## BaTiO₃(112̄0) (R3m) on top of Cu₂O(111) (Pn3̄m)
ML-r²SCAN+rVV10 with HSE06 band edges results
valence band step from Cu₂O to BaTiO₃: -2.5 eV

## CdS(110) (F4̄3m) on top of MgSe(100) (Fm3̄m)
ML-r²SCAN+rVV10 with HSE06 band edges results
valence band step from MgSe to CdS: -0.5 eV

## MoS₂(0001) (P6₃/mmc) on top of InGaSb₂(112) (P4̄m2) [zincblende (110)]
ML-r²SCAN+rVV10 with HSE06 band edges results
valence band step from InGaSb₂ to MoS₂: -1.0 eV

## F-43m SiGe(110) on I-42d AlInS2(110)
ML-r²SCAN+rVV10 with HSE06 band edges results
valence band step from AlInS₂ to SiGe: 1.3 eV

## InSe(0001) (P6̄m2) on top of SrSiO₃(101̄) (C2/c)
ML-r²SCAN+rVV10 with HSE06 band edges results
valence band step from SrSiO₃ to InSe: 2.6 eV

## SnF₃(100) (Fm3̄m) on top of Sb₂S₃(100) (Pnma)
ML-r²SCAN+rVV10 with HSE06 band edges results
valence band step from Sb₂S₃ to SnF₃: -1.8 eV

## KF(100) (Fm3̄m) on top of MgAl₂O₄(110) (Fd3̄m), lattice match 2
ML-r²SCAN+rVV10 with HSE06 band edges results
valence band step from MgAl₂O₄ to KF: -1.9 eV

## GeTe(112̄0) (R3m) on top of GdInO₃(101̄0) (P6₃cm)
ML-r²SCAN+rVV10 with HSE06 band edges results
remark: 4f levels left out
valence band step from GdInO₃ to GeTe: 3.1 eV

## P212121 As2O5(101) on P21/c As2Se3(010)
ML-r²SCAN+rVV10 with HSE06 band edges results
valence band step from As₂Se₃ to As₂O₅: -2.5 eV

## AgIn₅Se₈(001) (P4̄2m) on top of SiO₂(101̄1) (P3₂21), lattice match 2
ML-r²SCAN+rVV10 with HSE06 band edges results
valence band step from SiO₂ to AgIn₅Se₈: 3.5 eV

## La₂O₃(110) (Ia3̄) on top of MgGeP₂(001) (I4̄2d)
ML-r²SCAN+rVV10 with HSE06 band edges results
valence band step from MgGeP₂ to La₂O₃: -2.3 eV

## Mg₂GeO₄(111) (Fd3̄m) on top of YAsO₄(100) (I4₁/amd)
ML-r²SCAN+rVV10 with HSE06 band edges results
valence band step from YAsO₄ to Mg₂GeO₄: 0.4 eV

## CuI(110) (F4̄3m) on top of SbI₃(101̄1) (R3̄), lattice match 2
ML-r²SCAN+rVV10 with HSE06 band edges results
valence band step from SbI₃ to CuI: 1.0 eV

## R-3m KYS2(0001) on R-3m NaLuS2(0001)
ML-r²SCAN+rVV10 with HSE06 band edges results
valence band step from NaLuS₂ to KYS₂: -0.2 eV

## MgAl₂O₄(111) (Fd3̄m) on top of KNbO₃(010) (Amm2)
ML-r²SCAN+rVV10 with HSE06 band edges results
valence band step from KNbO₃ to MgAl₂O₄: 0.3 eV

## Bi₂MgO₆(110) (P4₂/mnm) on top of TiO₂(110) (P4₂/mnm)
ML-r²SCAN+rVV10 with HSE06 band edges results
valence band step from TiO₂ to Bi₂MgO₆: -0.5 eV

## Cu₂ZnSiTe₄(001) (I4̄2m) on top of MgGeP₂(001) (I4̄2d)
ML-r²SCAN+rVV10 with HSE06 band edges results
valence band step from MgGeP₂ to Cu₂ZnSiTe₄: 0.5 eV

## Na₂Se(111) (Fm3̄m) on top of MgGeN₂(100) (Pna2₁), lattice match 2
ML-r²SCAN+rVV10 with HSE06 band edges results
valence band step from MgGeN₂ to Na₂Se: 0.2 eV

## MnF₂(110) (P4₂/mnm) on top of HgI₂(001) (P4₂/nmc)
ML-r²SCAN+rVV10 with HSE06 band edges results
valence band step from HgI₂ to MnF₂: -0.8 eV

## AlP(110) (F4̄3m) on top of Mg₄Nb₂O₉(0001) (P3̄c1)
ML-r²SCAN+rVV10 with HSE06 band edges results
valence band step from Mg₄Nb₂O₉ to AlP: 1.7 eV

## Cmcm DyCl3(021) on F-43m AlP(110)
ML-r²SCAN+rVV10 with HSE06 band edges results
remark: 4f levels left out
valence band step from AlP to DyCl₃: -2.3 eV

## Pa-3 MgSe2(100) on P42/mnm TiO2(100), fit 2
ML-r²SCAN+rVV10 with HSE06 band edges results
valence band step from TiO₂ to MgSe₂: 2.4 eV

## HfO₂(101) (P4₂/nmc) on top of Ba₃V₂O₈(0001) (R3̄m)
ML-r²SCAN+rVV10 with HSE06 band edges results
valence band step from Ba₃V₂O₈ to HfO₂: -0.7 eV

## SrCu₂O₂(100) (I4₁/amd) on top of YFeO₃(001) (Pnma)
ML-r²SCAN+rVV10 with HSE06 band edges results
valence band step from YFeO₃ to SrCu₂O₂: 1.0 eV